Estimated by a model fitted to DFT

A15 Nb3Te (110) on top of tetragonal ZrO2 (001) by ML-r²SCAN+rVV10 (remark: this method failed a lab check: work of separation) → W_sep 2.3 J m⁻²
fcc Pt (111) on top of cubic TaIr3 (111) by ML-r²SCAN+rVV10 → W_sep 5.2 J m⁻²
P42/mnm ZnSb2O6(100) on F-43m NdPdBi(100) by ML-r²SCAN+rVV10 → W_sep 2.2 J m⁻²
orthorhombic CuTe (001) on top of cubic SrF2 (110) by ML-r²SCAN+rVV10 (remark: this method failed a lab check: work of separation) → W_sep 0.2 J m⁻²
Cmce CoGe2(110) on I-4 Zr3Te(101) by ML-r²SCAN+rVV10 → W_sep 3.1 J m⁻²
cubic ZrRu (110) on top of L10 NbIr (100) by ML-r²SCAN+rVV10 → W_sep 4.8 J m⁻²
P63/mmc La(0001) on Fm-3m BaSe(100) by ML-r²SCAN+rVV10 (remark: this method failed a lab check: work of separation) → W_sep 0.8 J m⁻²
spinel ZnRh2O4 (100) on top of tetragonal Ba3TiS5 (001) by ML-r²SCAN+rVV10 → W_sep 1.4 J m⁻²
Ga(010) on MgTiO3(10−14) (ilmenite structure) by ML-r²SCAN+rVV10 (remark: this method failed a lab check: a work of adhesion's change between two substrates) → W_sep 0.6 J m⁻²
cubic GaP (110) on top of orthorhombic Y3TaO7 (100) by ML-r²SCAN+rVV10 → W_sep 0.9 J m⁻²
P63/mmc AlTi4N3(0001) on Im-3m K(100) by ML-r²SCAN+rVV10 → W_sep 1.1 J m⁻²
Fm-3m Ni(100) on Pmmn Cu3Sn(001) by ML-r²SCAN+rVV10 → W_sep 3.1 J m⁻²
cubic La (100) on top of cubic LiCl (100) by ML-r²SCAN+rVV10 (remark: this method failed a lab check: work of separation) → W_sep 0.5 J m⁻²
tetragonal TaO2 (100) on top of tetragonal LuPO4 (110) by ML-r²SCAN+rVV10 (remark: this method failed a lab check: work of separation) → W_sep 2.1 J m⁻²
cubic CaSe (100) on top of cubic ScF3 (100) by ML-r²SCAN+rVV10 → W_sep 0.4 J m⁻²
MAX-phase Ti2GaN (0001) on top of hexagonal La (0001) by ML-r²SCAN+rVV10 → W_sep 2.8 J m⁻²
orthorhombic SrCO3 (101) on top of tetragonal LiOH (001) by ML-r²SCAN+rVV10 → W_sep 0.4 J m⁻²
P-421c Pd4S(100) on Pbcn Rh2O3(010) by ML-r²SCAN+rVV10 (remark: this method failed a lab check: work of separation) → W_sep 2.4 J m⁻²
cubic Co2MnGa (110) on top of fcc Co (110) by ML-r²SCAN+rVV10 → W_sep 4.5 J m⁻²
Au (001)/ζ-Fe2N-structured V2C (111) by ML-r²SCAN+rVV10 (remark: this method has passed no lab check, and failed one on pairs that react) → W_sep 3.2 J m⁻²
hexagonal AuSn (0001) on top of trigonal CaCd2As2 (0001) by ML-r²SCAN+rVV10 (remark: this method failed a lab check: work of separation) → W_sep 1.6 J m⁻²
hexagonal Ru (10-10) on top of tetragonal W2B (211) by ML-r²SCAN+rVV10 → W_sep 5.9 J m⁻²
Li (110)/Ta-terminated aluminium diboride-structured TaB2 (0001) by ML-r²SCAN+rVV10 (remark: this method has passed no lab check, and failed one on pairs that react) → W_sep 2.4 J m⁻²
rhombohedral LaAlO3 (10-14) on top of monoclinic Lu2WO6 (001) by ML-r²SCAN+rVV10 → W_sep 2.5 J m⁻²